ML estimates for real and hypothetical materials

compound & space group & system & theory & remark & electron affinity [eV] \\
\hline
PdSiSeS$_{2}$ & #12 & (001) facet, from the bulk band edges & ML-HSE & - & 4.37 \\
bismuth sulphide & #148 & (21$\bar{3}$4) facet, from the bulk band edges & ML-HSE & - & 3.91 \\
Ca$_{2}$CrVO$_{6}$ & #14 & (10$\bar{1}$) facet, from the bulk band edges & ML-HSE & - & 4.08 \\
CaAgVO4 & P21/m & (101) surface, from the bulk band edges & ML-r²SCAN & - & 3.39 \\
gadolinium trichloride & #62 & (001) facet, from the bulk band edges & ML-HSE & - & 3.92 \\
Y$_{2}$CuWO$_{6}$ & #14 & (10$\bar{1}$) facet, from the bulk band edges & ML-HSE & - & 2.87 \\
Pm32PN31 & Cm & (10-1) surface, from the bulk band edges & ML-HSE & 4f levels left out & 2.30 \\
RbHf$_{2}$N$_{7}$O$_{6}$ & #2 & (100) facet, from the bulk band edges & ML-r²SCAN & - & 2.77 \\
Y2Te3 & C2/m & (010) surface, from the bulk band edges & ML-r2SCAN+rVV10 & - & 4.19 \\
CaSb$_{2}$O$_{4}$ & #5 & (22$\bar{1}$) facet, from the bulk band edges & ML-r2SCAN+rVV10 & - & 2.44 \\
Ra$_{4}$Co$_{3}$O$_{10}$ & #14 & (100) facet, from the bulk band edges & ML-r2SCAN+U & - & 2.91 \\
Ga2Ho4O9 & P-3c1 & (0001) surface, from the bulk band edges & ML-r²SCAN & 4f levels left out & 1.08 \\
BaNb$_{2}$F$_{12}$ & #2 & (1$\bar{1}$1) facet, from the bulk band edges & ML-HSE & - & 4.40 \\
scandium sesquioxide & #70 & (010) facet, from the bulk band edges & ML-r2SCAN+rVV10 & - & 2.07 \\
Mg$_{2}$YNbO$_{6}$ & #225 & (110) facet, from the bulk band edges & ML-HSE & - & 2.40 \\
Ag$_{2}$BiBSe$_{4}$ & #82 & (102) facet, from the bulk band edges & ML-HSE & - & 4.19 \\
Fe$_{3}$Al$_{2}$Si$_{3}$ & #2 & (001) facet, from the bulk band edges & ML-r²SCAN & - & 3.81 \\
Sr$_{3}$SnSe$_{3}$S & #160 & (11$\bar{2}$0) facet, from the bulk band edges & ML-r²SCAN & - & 2.71 \\
anti-K2NiF4-type Ca$_{4}$Bi$_{2}$O & - & (103) facet, from the bulk band edges & ML-r2SCAN+rVV10 & - & 1.55 \\
Ag$_{2}$CuTaSe$_{4}$ & #111 & (100) facet, from the bulk band edges & ML-r2SCAN+rVV10 & - & 2.91 \\
AuAlSeS & #24 & (111) facet, from the bulk band edges & ML-r2SCAN+rVV10 & - & 4.30 \\
NaLiNb2O6 & R3c & (11-20) surface, from the bulk band edges & ML-HSE & - & 4.01 \\
Sn$_{3}$GeS$_{8}$ & #81 & (001) facet, from the bulk band edges & ML-r2SCAN+rVV10 & - & 4.79 \\
MgBeZn2S4 & I-42m & (101) surface, from the bulk band edges & ML-r²SCAN & - & 3.09 \\